Surrogate-model predictions

{"compound": "zinc-blende gallium(III) phosphide", "system": "migration of the C_{P}–V_{P} pair, charge state +2", "method": "surrogate DFT (r2SCAN)", "migration barrier [eV]": 2.37}
{"compound": "zinc-blende gallium antimonide", "system": "diffusion of interstitial Hf, charge state +1", "method": "surrogate DFT (r2SCAN)", "migration barrier [eV]": 1.56}
{"compound": "bcc niobium metal", "system": "migration of the O_{Nb}–V_{Nb} pair", "method": "surrogate DFT (r2SCAN)", "migration barrier [eV]": 1.09}
{"compound": "fluorite-type calcium fluoride", "system": "diffusion of interstitial vanadium, charge state +5", "method": "estimated DFT (r2SCAN)", "migration barrier [eV]": 2.51}
{"compound": "monoclinic zirconium oxide", "system": "diffusion of interstitial Au, charge state +1", "method": "ML-hybrid DFT (HSE06)", "migration barrier [eV]": 2.43}
{"compound": "GeO2", "space_group": "P42/mnm", "system": "Cr migration by the interstitial mechanism, rutile, charge +1", "method": "ML-estimated hybrid DFT (HSE06)", "migration barrier [eV]": 0.51}
{"compound": "cuprite dicopper oxide", "system": "diffusion of interstitial Sn, charge state +4", "method": "ML-estimated DFT (r2SCAN)", "migration barrier [eV]": 1.12}
{"compound": "zircon-type hafnium orthosilicate", "system": "migration of the Br_{O}–V_{O} pair, charge state +1", "method": "ML-predicted DFT (r2SCAN)", "migration barrier [eV]": 4.16}